At the ML-r2SCAN meta-GGA level, In2PtRh9 [No. 123] shows a plasma energy ħω_p of 4.17 eV.
At the ML-r2SCAN meta-GGA level, GaAuMg3 [No. 12] shows a K0 of 59 GPa.
At the ML-r2SCAN meta-GGA level, RuZr2Ge2 [No. 12] shows an E_f of -0.80 eV/atom.
According to ML-HSE06 hybrid DFT, PtRhMo [No. 12] has an estimated E_gap of 0.00 eV.
At the ML-r2SCAN meta-GGA level, a (3 0 1)-oriented surface of NaCa2Ge2 [No. 127] shows an E_vac − EF of 2.91 eV.
At the ML-r2SCAN meta-GGA level, TiRh2FeB [P4/mmm] shows a plasma energy ħω_p of 2.53 eV.
At the ML-r2SCAN+rVV10 level, amorphous Fe83Hf17 oxynitride with 64% N (remark: a learned potential made the glass) shows a ΔE_form of -1.01 eV/atom.
According to ML-r2SCAN+rVV10, C2/m SrBi2O4 (100) with a R32 Ni3S2 (10-11) overlayer (remark: this method failed a lab check) has a work of interfacial separation of 0.53 J/m2.